B-ended AlB2(0001)–Mo(110) interface / ML-r2SCAN+rVV10 (remark: this method failed a lab check) / contact angle: 60 degrees